Crystal, Theory, Remark, Young's modulus E [GPa]
amorphous Mg39Sb39Te22, ML-r²SCAN+rVV10, a learned potential made the glass, 39.3
"a-Zn–W–Ge–O (23.6 at.% Zn, 7.7 at.% W, 7.3 at.% Ge and 61.4 at.% O)", ML-r²SCAN+rVV10, a learned potential made the glass, 68
amorphous FeCoNbB alloy (atomic ratio Fe:Co:Nb:B = 58:22:10:10), ML-r2SCAN meta-GGA, a learned potential made the glass; the modulus is about 15% above a fully relaxed glass's, 155
"a-Hf–Al–Mg–O–N (25.7 at.% Hf, 12.4 at.% Al, 3.3 at.% Mg, 29.3 at.% O and 29.3 at.% N)", ML-r²SCAN+rVV10, a learned potential made the glass, 164